Machine-learning estimates for materials that may not exist (not first-principles results):

Formula & Symmetry & Case & Method & Surface energy γ [J m⁻²] \\
\hline
hexagonal Hg$_{2}$ScS$_{3}$ & P6$_{3}$/mmc & (10$\bar{1}$8) face & ML-r²SCAN+rVV10 & 0.42 \\